Values estimated by a neural network for real and hypothetical materials (not simulated directly):

ML-r²SCAN shifted to the HSE06 gap run on Sr2V2TeO10 (Pbca) finished: direct absorption at 589 nm = 0.0 per μm
ML-r²SCANh run on tetragonal B8BeGa6S32Sn16Zr (P-4) finished: net magnetic moment = 0.000 μB per atom
ML-r²SCAN run on monoclinic LuMg5Mn10Ni18Y2 (C2/m) finished: plasmonic quality −ε1/ε2 at 633 nm = 0.21
ML-r²SCAN with spin–orbit coupling run on monoclinic antimony(III) oxyfluoride (SbOF) (P2_1/c) finished: valence spin splitting coefficient α = 0.0000 eV Å